# A fitted model's guesses for real and hypothetical materials

When ML MoSe₂ in contact with Sc(10-10) is calculated with ML-r²SCAN+rVV10 with HSE06 band edges (remark: this method failed a lab check), the n-SBH is 0.95 eV.
When ML SnS₂ in contact with Ta(111) is calculated with ML-r²SCAN+rVV10 with HSE06 band edges (remark: this method failed a lab check), the n-SBH is 0.77 eV.